Estimates, from a fitted model

# ML-estimated band gap [electron volts]; ML-estimated modulus of compression [GPa]; ML-estimated total thermal conductivity [W/(m K)]
Lu0.81Yb0.19VO4: 3.72 147 5.8
Na2CaSiSe5 (P2_1/c): 2.74 28.7 0.76
PIO3: 3.14 19.8 2.82
Al0.066Cd0.926Te0.756O0.252: 1.23 47.8 1.22
Mg0.83Zn0.17O: 6.29 159 9.3
ordered Cd0.5Hg0.5B2Se2N2: 2.22 26.9 2.24
GdMnGa3Te7: 0.96 34.5 0.92
CaNbNO1.94S0.06: 2.11 149 3.05
Cu2La0.01Ge0.99Se3: 0.94 60 1.58
NaSi3P3: 2.22 39.5 5.6
ZnS0.6O0.4: 2.97 97 7.2
Sr2Mn0.9Cu0.1Ge2S6O: 3.07 48.2 1.09
Ni5B3O9F: 3.93 155 5.2
RbGa5S6: 2.85 28.6 2.37
Li2Ni0.9Co0.1Sn3S8: 1.27 51 1.23
V3Se1.2S2.8: 0.41 91 3.05
Sm3Ta8Al2S20: 0.65 98 1.70
In0.08Sn0.92S: 1.09 33.4 0.88
ScAgSe2: 1.35 61 1.08
La2P1.9As0.1IO9: 5.06 88 2.38
Sn0.77Co0.23S2: 1.55 40.5 2.09
Cs2TaAgCO5: 3.53 49.5 0.81
Bi0.28Sb1.72Te3: 0.20 38.3 1.17
Cu2ZnSn0.75Ge0.25Se4: 1.06 62 2.94